ML estimates for real and hypothetical materials (not first-principles results).

Calculations on amorphous Sb19Ge6Se75 with ML-r²SCAN+rVV10 (remark: a learned potential made the glass) yield a density of 4.74 g/cm³. With ML-HSE06 + spin-orbit coupling, we obtain for GaAs0.6875P0.3125/In0.3125Al0.6875P on GaAs(001) (remark: this method failed a lab check) a hole barrier from the first layer into the second of 0.72 eV. Calculations on K2Y3AgGeS8 (R-3m) with ML-HSE06 yield a predicted band gap of 0.93 eV. With ML-r²SCAN+rVV10, we obtain for melt-quenched amorphous Sb50Ga13Se12Te25 (remark: a learned potential made the glass) a formation energy of -0.07 eV/atom. With an ML model of a dielectric-dependent hybrid + spin-orbit coupling, we obtain for β-Al0.75Ga1.25O3/β-AlIn0.5Ga0.5O3 on β-AlGaO3(010) (remark: this method failed a lab check) an electron barrier from the first layer into the second of -0.89 eV. With ML-r²SCAN, we obtain for Ba2BiCoO6 (P-1) a formation energy of -1.96 eV per atom. With ML-r²SCAN, we obtain for Hf12MnRh3 (P1) a predicted band gap of 0.00 eV. Calculations on AgMg(110)/TiO2-terminated BaTiO3(001) with ML-r²SCAN+rVV10 (remark: this method failed a lab check) yield a work of separation of 1.48 J/m². With ML-r²SCAN+rVV10 with HSE06 band edges, we obtain for the Zn_Se defect in AgCdInSe3 (Cm) (at the defect's most favorable μ limit) (remark: further charges may be stable) a formation energy with Fermi level in mid gap of 2.24 eV. With ML-r²SCAN+D3, we obtain for melt-quenched amorphous Ge35Se47Si18 (remark: a learned potential made the glass) a formation energy of -0.16 eV/atom. Calculations on amorphous Al71Si16Hf13 oxynitride with 50% N with ML-r²SCAN+rVV10 (remark: a learned potential made the glass) yield a formation energy of -2.25 eV/atom. Calculations on the (11-21) surface of B4TaV (P6/mmm) with ML-r²SCAN+rVV10 yield a work function of 4.61 eV.